Si$_{5}$Ag$_{10}$Te$_{6}$S$_{9}$ (Pnma, No. 62), antisite silicon on the sulfur sublattice (Si$_\text{S}$), growth conditions giving the lowest defect formation energy / ML-r2SCAN with HSE06 band edges (remark: further charges may be stable) / ΔH$_{f}$ (E$_{F}$ = E$_{VBM}$ + E$_{g}$/2) 2.39 eV
In$_{7}$AlSb$_{8}$ (F$\bar{4}$3m, No. 216), sodium interstitial (Na$_\text{i}$) / an ML model of the study of a defect (r2SCAN+rVV10, against HSE06's band edges) (remark: further charges may be stable) / defect formation energy at mid-gap under the most favorable growth conditions 0.35 eV
Ba$_{2}$ZrO$_{4}$ (I4/mmm, No. 139), antimony interstitial (Sb$_\text{i}$) / an ML model of the study of a defect (r2SCAN, against HSE06's band edges) (remark: further charges may be stable) / defect formation energy at mid-gap under the most favorable growth conditions 3.68 eV
CaTiTeO6 (P312), Y on Ca's site, in the growth that favours it most / ML-r2SCAN with HSE06 band edges (remark: further charges may be stable) / ΔH$_{f}$ (E$_{F}$ = E$_{VBM}$ + E$_{g}$/2) -0.59 eV
YCuO$_{2}$ (R$\bar{3}$m, No. 166), praseodymium-for-yttrium substitution (Pr$_\text{Y}$) / an ML model of the study of a defect (r2SCAN, against HSE06's band edges, with one trapped carrier's self-interaction removed) (remark: further charges may be stable) / defect formation energy at mid-gap under the most favorable growth conditions 0.24 eV
ZnO (Fm-3m), interstitial Rh / an ML model of the study of a defect (r2SCAN, against HSE06's band edges) (remark: further charges may be stable) / defect formation energy at mid-gap under the most favorable growth conditions 4.30 eV
Y2O3 (Ia-3), N on O's site, in the growth that favours it most / ML-r2SCAN with HSE06 band edges (remark: further charges may be stable) / ΔH$_{f}$ (E$_{F}$ = E$_{VBM}$ + E$_{g}$/2) 1.73 eV
Cu2ZnGeSe2S2 (Pmn21), N on Se's site, in the growth that favours it most / ML-r2SCAN with HSE06 band edges (remark: further charges may be stable) / ΔH$_{f}$ (E$_{F}$ = E$_{VBM}$ + E$_{g}$/2) 2.43 eV
SnIrSe (P2$_{1}$, No. 4), bismuth-for-selenium substitution (Bi$_\text{Se}$), growth conditions giving the lowest defect formation energy / ML-r2SCAN with HSE06 band edges (remark: further charges may be stable) / ΔH$_{f}$ (E$_{F}$ = E$_{VBM}$ + E$_{g}$/2) 0.95 eV
Li$_{6}$NbTaO$_{8}$ (P$\bar{4}$2m, No. 111), vacant niobium site (Va$_\text{Nb}$), growth conditions giving the lowest defect formation energy / ML-r2SCAN+rVV10 with HSE06 band edges (remark: further charges may be stable) / ΔH$_{f}$ (E$_{F}$ = E$_{VBM}$ + E$_{g}$/2) 4.41 eV
hafnium disulfide (HfS$_{2}$) (P$\bar{3}$m1, No. 164), vanadium-for-hafnium substitution, growth conditions giving the lowest defect formation energy / ML-r2SCAN+rVV10 with HSE06 band edges (remark: further charges may be stable) / ΔH$_{f}$ (E$_{F}$ = E$_{VBM}$ + E$_{g}$/2) 0.71 eV
CdZnTe$_{2}$ (P$\bar{4}$m2, No. 115), lithium-for-zinc substitution (Li$_\text{Zn}$), growth conditions giving the lowest defect formation energy / ML-r2SCAN+rVV10 with HSE06 band edges (remark: further charges may be stable) / ΔH$_{f}$ (E$_{F}$ = E$_{VBM}$ + E$_{g}$/2) -0.06 eV